Estimates from a network trained on simulations for real and hypothetical materials (not first-principles results).

compound; space group; theory; remark; result
amorphous Sr45Mg38B17 oxide; -; ML-r²SCAN with HSE06's shift; "a learned potential made the glass; this method failed a lab check"; predicted optical band gap (Tauc) 4.5 eV
KHf2TiN4; Pm; ML-DFT-PBEsol; -; predicted bandgap energy 0.0 eV